crystal; symmetry; functional; maximum thickness-mode electromechanical coupling coefficient k_t² [%]
CaMg2O8P2; #4; ML-r²SCAN+U and HSE06; 1.3
O4TiZn2; #122; ML-r2SCAN; 0.3
AgAsSi; #5; ML-r2SCAN; 0.4
Ca4O7Te; #216; ML-r2SCAN; 2.7
CsFN2O7Ti; #4; ML-r2SCAN; 0.7
HNaO4ZnZr; #19; ML-r2SCAN; 0.0
CrO12P3TiZn; #161; ML-r²SCAN+U and HSE06; 0.1
ordered Al0.75Ga0.25P; #215; ML-r2SCAN; 0.0
ordered Cs1.5Na1.5PS4; #1; ML-r2SCAN; 0.9
Ga3NaS7Si; #173; ML-r2SCAN; 2.0
S2SbTe; #1; ML-r²SCAN+rVV10 and r²SCAN; 20.3
ordered LiGaTe1.5Se0.5; #5; ML-r²SCAN+rVV10 and r²SCAN; 0.2